cubic LiZrNiIn in F-43m was studied in ML-r2SCAN, where its bulk modulus equals 114 GPa.
rhombohedral Li6Cd3Sb4Se9S3 in R3 was studied in ML-r2SCAN, where its mean lattice thermal conductivity with one isotope of each element at 300 K by the Boltzmann equation in r2SCAN equals 1.59 W/(m K).
Within ML-r²SCAN+U, monoclinic Sr4MnO5 (201) in C2/m (from the bulk band edges) is found to have an ionization potential of 3.13 eV.
Within ML-HSE06 + SOC, the In0.125Al0.375Ga0.5As0.5625P0.4375/GaAs interface on In0.3125Al0.6875As(001) (remark: this method failed a lab check) is found to have an electron barrier from the first layer into the second of -0.37 eV.
Within ML-r2SCAN, monoclinic Ba3YNb8Ir8 in C2 is found to have a shear modulus of 45.8 GPa.
a Cu (001)/LaGaO3 (120) stack was studied in ML-r²SCAN+rVV10 with HSE06 band edges, where its electron barrier equals 2.34 eV.
Within ML-r2SCAN, Fe81Co10P9 metallic glass (at.%) (remark: a learned potential made the glass) is found to have a density of 7.51 g/cm³.
orthorhombic ordered In0.2Ga0.8As in Imm2 was studied in ML-r²SCAN+rVV10, where its shear modulus equals 42.9 GPa.
Within ML-r²SCAN+rVV10, tetragonal TlBiOSe in P4/nmm is found to have an energy of formation of -0.79 eV per atom.
orthorhombic ordered Cs0.25Rb0.75TlSnS3 in Cmcm was studied in ML-r2SCAN (remark: without LO-TO splitting), where its top optical phonon equals 372 cm⁻¹.
rhombohedral ordered InS0.5Se0.5 in R3m was studied in ML-r2SCAN, where its energy of formation equals -0.67 eV per atom.
The (100) surface of KNH2UO3 in Pbcm (from the bulk band edges) was studied in ML-r2SCAN, where its ionization potential equals 4.93 eV.
Within ML-r²SCAN+rVV10 on a learned potential's paths, interstitial O diffusion in tetragonal Ba2ZrO4 in I4/mmm (path: the easiest) is found to have a migration barrier of 0.97 eV.
Within ML-r²SCAN+rVV10 with HSE06 band edges, Rh (110) on Bi2Ti4O11 (201) (remark: this method failed a lab check) is found to have an electron barrier of 0.84 eV.
Within ML-r²SCAN+rVV10 with HSE06 band edges, CoAsS (100) covered by Ba2ZnAs2 (010), coincidence cell 2 is found to have a valence offset (film less substrate) of 0.72 eV.
monoclinic Zr2SiO6 in P21/c was studied in ML-r2SCAN, where its electronic permittivity equals 4.18.
Within ML-r²SCAN with HSE06 band edges, Al_Zn in cubic Zn4Se3O in P-43m (optimal growth conditions for forming the defect) (remark: further charges may be stable) is found to have a formation energy with Fermi level in mid gap of 0.66 eV.
amorphous Sb62Sn24Al14 oxide was studied in ML-r2SCAN (remark: a learned potential made the glass), where its static dielectric constant equals 13.7.
orthorhombic HfV3FeSi9 in Fmm2 was studied in ML-r2SCAN (remark: without LO-TO splitting), where its top optical phonon equals 475 cm⁻¹.
Within ML-r²SCAN+rVV10 on a learned potential's paths, interstitial Cu diffusion in stannite-type Cu2HgSnS4 (path: the easiest) is found to have a migration barrier of 0.20 eV.
hexagonal Hf3GeC2 in P63/mmc was studied in ML-r2SCAN, where its estimated band gap equals 0.00 eV.
Within ML-r²SCAN+U, triclinic ZnMnV4O12 in P1 is found to have a bulk modulus of 60 GPa.
Within ML-HSE06, Cu3Sn3O8 in R-3m is found to have an estimated band gap of 0.00 eV.
amorphous Hf56Co44 oxide was studied in ML-r²SCAN+rVV10 (remark: a learned potential made the glass), where its formation energy equals -3.00 eV/atom.
NbB2 (10-11) on Si (111), coincidence cell 2 was studied in ML-r²SCAN+rVV10 with HSE06 band edges (remark: this method failed a lab check), where its electron barrier equals 0.53 eV.
Within ML-HSE06, Al on Ba's site in SrBa3(CO3)4 in R32 (remark: further charges may be stable) is found to have a transition level above valence band (0/-1) of 4.79 eV.
YGaN2 in Pmc21 was studied in ML-r2SCAN, where its mean electron mass equals 0.29 electron masses.
Within ML-RPBE, orthorhombic YFeAl4 (010) in Cmcm is found to have an adsorption energy of CO by RPBE of -1.08 eV.
Within ML-r²SCAN+rVV10 with HSE06 band edges, Ta2B (001) on CaCrO4 (100) (remark: this method failed a lab check) is found to have an electron barrier of 0.21 eV.
Within ML-HSE06, monoclinic MgGaGeAs3 in Cm is found to have an estimated band gap of 0.71 eV.
Within ML-r²SCAN+U, orthorhombic TlGdMnO3 in Cmcm is found to have an energy of formation of -2.30 eV per atom.
Within ML-r²SCAN+rVV10, hexagonal Hf2GeP in P63/mmc is found to have an energy of formation of -1.07 eV per atom.